{"compound": "Hf3TiCr8O32", "space_group": "C2", "method": "ML-r²SCAN", "r2SCAN-calculated ε_inf": 4.03}
{"compound": "Ba4Nb6O19", "space_group": "I23", "method": "ML-r²SCAN and r²SCAN+rVV10", "ion-clamped dielectric constant": 4.72}
{"compound": "Sc2S3", "space_group": "P-1", "method": "ML-r²SCAN", "r2SCAN-calculated ε_inf": 7.07}
{"compound": "SrYV2Ge2O11", "space_group": "C2/m", "method": "ML-HSE", "ion-clamped dielectric constant": 4.02}